Q: What does ML-r2SCAN+rVV10 give for AgMg(110) on MgF2(101) (rutile structure) (remark: this method failed a lab check)?
A: The interface separation energy is 0.70 J/m².